Properties predicted by machine learning for real and hypothetical materials (not calculations):

ML-r2SCAN+rVV10 gives Bi$_{2}$Se$_{3}$ monolayer on a Pd (100) electrode an energy per unit area to separate the interface into unrelaxed slabs of 2.35 J/m2.
ML-r2SCAN+rVV10 gives PtS$_{2}$ monolayer on a NiAl (110) electrode an energy per unit area to separate the interface into unrelaxed slabs of 1.35 J/m2.
ML-r2SCAN+rVV10 predicts that monolayer SnS2 on HfN(100) has an energy per unit area to separate the interface into unrelaxed slabs of 3.77 J/m2.
ML-r2SCAN+rVV10 predicts that monolayer TiS3 on TaSe2 has an energy per unit area to separate the interface into unrelaxed slabs of 0.29 J/m2.
ML-r2SCAN+rVV10 predicts that monolayer SnS2 on Pb(111) has an energy per unit area to separate the interface into unrelaxed slabs of 0.50 J/m2.
ML-r2SCAN+rVV10 gives GaS monolayer on a Re (10-10) electrode an energy per unit area to separate the interface into unrelaxed slabs of 1.67 J/m2.
ML-r2SCAN+rVV10 gives ZrSe$_{3}$ monolayer on a Cu (111) electrode an energy per unit area to separate the interface into unrelaxed slabs of 1.52 J/m2.
ML-r2SCAN+rVV10 predicts that h-BN monolayer on a Tl (0001) electrode has an energy per unit area to separate the interface into unrelaxed slabs of 0.28 J/m2.
ML-r2SCAN+rVV10 predicts that monolayer ZrS2 on Ti3C2Cl2 has an energy per unit area to separate the interface into unrelaxed slabs of 0.25 J/m2.
ML-r2SCAN+rVV10 gives SnSe$_{2}$ monolayer on an Ir (111) electrode an energy per unit area to separate the interface into unrelaxed slabs of 2.80 J/m2.
ML-r2SCAN+rVV10 predicts that MoSSe monolayer (Se side down) on a ZrSiS electrode has an energy per unit area to separate the interface into unrelaxed slabs of 0.30 J/m2.
ML-r2SCAN+rVV10 gives PbI$_{2}$ monolayer on a Pb (111) electrode an energy per unit area to separate the interface into unrelaxed slabs of 0.25 J/m2.
ML-r2SCAN+rVV10 predicts that monolayer SnSe on Td-WTe2 has an energy per unit area to separate the interface into unrelaxed slabs of 0.35 J/m2.
ML-r2SCAN+rVV10 gives BiOBr monolayer on a Cu (100) electrode an energy per unit area to separate the interface into unrelaxed slabs of 0.50 J/m2.
ML-r2SCAN+rVV10 gives Sb$_{2}$Te$_{3}$ monolayer on a Co (10-10) electrode an energy per unit area to separate the interface into unrelaxed slabs of 2.26 J/m2.
ML-r2SCAN+rVV10 predicts that WSSe monolayer (Se side down) on a TiC (100) electrode has an energy per unit area to separate the interface into unrelaxed slabs of 0.42 J/m2.